Properties predicted by machine learning.

We ran ML-r2SCAN+rVV10 on a (001) slab of SrPdIn (space group Pnma) and found that its work function is 2.9 eV. When the 1T-TaSe2/ML MoSe2 contact is calculated with ML-r2SCAN+rVV10 with HSE06 band edges (remark: this method failed a lab check), the n-SBH is 1.1 eV. We ran an ML model of the study of adsorption in HSE06+D4 (starting from r2SCAN's structures) on a (110) slab of Ti3Zn6FeRh2 (space group Fm-3m) and found that its energy change on hydrogen adsorption using the HSE06 hybrid functional with Grimme's D4 dispersion is -1.0 eV. We ran ML-r²SCAN on Na2NbVSeS3 (space group P3m1) and found that its me* is 1.2 m0. We ran ML-r2SCAN+rVV10 with HSE06 band edges on Pm-3m Ca3BiN(110) on P4mm BaTiO3(210) and found that its VBO (Ca3BiN relative to BaTiO3) is 3.4 eV. We ran ML-HSE on Eu2Cu(SO4)2(OH)4 (space group P21/c) and found that its predicted band gap is 2.4 eV. We ran ML-r2SCAN with HSE06 band edges on ZrIr2 on InAlAs2(001) (remark: this method failed a lab check) and found that its n-SBH is 0.5 eV. We ran ML-r2SCAN+rVV10 with HSE06 band edges on an Ag(100) (Fm-3m) contact to Na2O(111) (Fm-3m), coincidence cell 2 (remark: this method failed a lab check) and found that its n-SBH is 2.5 eV. We ran ML-r²SCAN on ReTeSe (space group F-43m) and found that its hole eff. mass is 0.9 m0. When CuAu(101) on top of Hf-ended orthorhombic perovskite-type SrHfO3(101) is calculated with ML-r2SCAN+rVV10 (remark: this method failed a lab check), the separation work is 1.2 J/m2. We ran ML-r2SCAN+U+rVV10 and HSE06 on RbCaNpBr6 (space group P-31c) and found that its electronic part of the relative permittivity (εel) is 2.8. When NiTlON (space group Pca21) is calculated with ML-HSE, the predicted band gap is 0.6 eV. We ran ML-r²SCAN on crystalline MoZrN2 on amorphous Al2O3 with 2 O/nm² between them (remark: a learned potential made the glass; this method failed a lab check) and found that its EWF is 4.4 eV. We ran ML-r2SCAN+rVV10 on amorphous Hf-Ba-O (cation ratio Hf:Ba = 57:43) (remark: a learned potential made the glass) and found that its mass per unit volume is 7.2 g cm⁻³. When GaAs0.25Sb0.75/In0.5625Ga0.4375As0.8125Sb0.1875, (110) orientation, at the in-plane lattice constant of GaAs is calculated with ML-HSE06 + SOC (remark: this method failed a lab check), the VBO (GaAs0.25Sb0.75 relative to In0.5625Ga0.4375As0.8125Sb0.1875) is 0.4 eV. When a (221) slab of ZnPd2Al (space group Fm-3m) is calculated with ML-r²SCAN, the work function is 4.5 eV. When a film of MgAu on β-Ga2O3(001) is calculated with ML-r2SCAN with HSE06 band edges (remark: this method failed a lab check), the n-SBH is 0.1 eV. When Ag6HgBr8 (space group Fm-3m) is calculated with ML-r²SCAN, the elastic shear modulus is 9 GPa. When amorphous Si31.2B6Al5.6O12.6N44.7 is calculated with ML-r2SCAN with HSE06's shift (remark: a learned potential made the glass; this method failed a lab check), the predicted optical gap E_opt from Tauc extrapolation is 4.7 eV. We ran ML-r²SCAN on FeAuAl6 (space group P21/c) and found that its Drude plasma energy ħΩ_p is 3.0 eV. We ran ML-r²SCAN on LaZr2Ni4Sb5 (space group P42/mnm) and found that its mean linear CTE at 300 K is 12 ppm/K. We ran ML-r2SCAN+rVV10 with HSE06 band edges on CuZn(110) on top of rutile-type SnO2(100) and found that its n-SBH is -0.4 eV. When KAgSe2 (space group C2/c) is calculated with ML-r2SCAN+rVV10, the average lattice thermal conductivity κL at 300 K without isotope scattering (Boltzmann transport equation, r2SCAN) is 1.0 W/mK. We ran ML-r2SCAN+rVV10 on amorphous Hf37La36Mo27 oxynitride with 9% N (remark: a learned potential made the glass) and found that its mass per unit volume is 7.1 g cm⁻³.